| Formula | Symmetry | Theory | DOS at the Fermi level [per eV per atom] |
|---|---|---|---|
| MnPt4Mg3 | I4/mmm | ML-r2SCAN | 0.222 |